Surrogate-model predictions

| formula | space group | case | method | result |
|---|---|---|---|---|
| zinc monoxide | - | (La_Zn–Te_O) defect complex | ML-HSE | binding energy Eb (neutral defects, positive = bound) 0.08 eV |
| alpha-quartz germanium(IV) oxide | - | (Be_Ge–K_Ge) defect complex | ML-HSE | binding energy Eb (Be_Ge′ + K_Ge′′ -> (Be_Ge-K_Ge)′′′, positive = bound) 1.49 eV |
| gallium monophosphide | - | (V_Ga–Oᵢ) defect complex | ML-HSE | binding energy Eb (V_Ga′′ + Oᵢ× -> (V_Ga-Oᵢ)′′, positive = bound) 0.76 eV |
| monoclinic hafnium(IV) oxide | P2₁/c | (Mg_Hf–Mnᵢ) defect complex | estimated HSE | binding energy Eb (neutral defects, positive = bound) 5.5 eV |